Machine-learning estimates, not calculations

| Compound | Space group | System | Functional | Remark | Result |
|---|---|---|---|---|---|
| Hf0.5Zr0.5O2 in hafnia's polar orthorhombic form, with Hf and Zr in alternate (001) planes | - | interstitial P in charge state +1 | ML-predicted HSE06 | - | migration barrier 1.11 eV |
| zinc-blende indium monophosphide | F-43m, No. 216 | complex formed by potassium in an interstitial position and vanadium in an interstitial position | ML-estimated HSE06 | shallow levels aren't counted | transition level above valence band (+3/+2) 0.39 eV |
| hexagonal La2O3 | - | complex of a Sc_La substitution and Si on the La site | ML-estimated HSE06 | - | fixed-charge binding energy for Sc_La(0) + Si_La(-1) → Sc_La–Si_La(-1) 0.22 eV |
| quartz-type GeO2 | - | extra, interstitial H atom next to a Ni_i interstitial | ML-estimated HSE06 | - | energy gain upon H_i(-1) + Ni_i(0) → H_i–Ni_i(-1) 0.63 eV |